Neural-network predictions for known or invented materials:

Ni2Fe3W(PO4)6 (01-18) surface (space group R3), from the bulk band edges by ML-HSE => ionization potential 8.20 eV
PdSeO4 (110) surface (space group C2/c), from the bulk band edges by ML-r²SCAN => ionization potential 7.12 eV
Cd3Zn2TeSe4 (100) surface (space group C2), from the bulk band edges by ML-HSE => ionization potential 5.95 eV
GeV3O9 (110) surface (space group P4212), from the bulk band edges by ML-HSE => ionization potential 8.30 eV
Rb3Y3Cr6PdO26 (0001) surface (space group P-3m1), from the bulk band edges by ML-r²SCAN => ionization potential 6.49 eV
Li5CoO4 (010) surface (space group P2/c), from the bulk band edges by ML-r²SCAN => ionization potential 4.30 eV
Ba2Si (space group Pnma), (101) surface, from the bulk band edges by ML-r²SCAN => ionization potential 2.21 eV
Sr2CaSnS4 (space group P2/m), (111) surface, from the bulk band edges by ML-HSE => ionization potential 4.19 eV
RaSiF6 (space group R-3m), (10-110) surface, from the bulk band edges by ML-r²SCAN => ionization potential 9.32 eV
SrHf4(AsO4)6 (0001) surface (space group R-3), from the bulk band edges by ML-HSE => ionization potential 9.01 eV
AgSnNbO5 (space group C2/c), (010) surface, from the bulk band edges by ML-HSE => ionization potential 7.24 eV
CoF3 (20-1) surface (space group C2/c), from the bulk band edges by ML-r²SCAN+U => ionization potential 10.60 eV
Y4Ti3O12 (101) surface (space group P-1), from the bulk band edges by ML-HSE => ionization potential 7.31 eV
CaDy3Ag4Sb5 (001) surface (space group Pnma), from the bulk band edges by ML-HSE (remark: 4f levels left out) => ionization potential 4.00 eV
Sr2AlPO6 (331) surface (space group Fm-3m), from the bulk band edges by ML-HSE => ionization potential 6.53 eV
Sc4SeO5 (201) surface (space group C2/m), from the bulk band edges by ML-r²SCAN => ionization potential 5.59 eV
NaBaNdGe3O9 (010) surface (space group P212121), from the bulk band edges by ML-r²SCAN (remark: 4f levels left out) => ionization potential 6.95 eV
ScAl7P8 (10-11) surface (space group P3m1), from the bulk band edges by ML-HSE => ionization potential 5.96 eV
Li2FeGeO4 (space group R-3m), (01-15) surface, from the bulk band edges by ML-HSE => ionization potential 4.52 eV
Cs4Li4CrMo3O16 (211) surface (space group P-43m), from the bulk band edges by ML-r²SCAN+rVV10 => ionization potential 6.71 eV
K2LiGaAs2 (010) surface (space group Cmce), from the bulk band edges by ML-HSE => ionization potential 2.16 eV
BaCaSn2O6 (010) surface (space group Pmn21), from the bulk band edges by ML-HSE => ionization potential 7.04 eV
NaAlTe2 (space group I4/mcm), (110) surface, from the bulk band edges by ML-HSE => ionization potential 4.28 eV
CaZn2P2 (space group P-3m1), (0001) surface, from the bulk band edges by ML-HSE => ionization potential 4.75 eV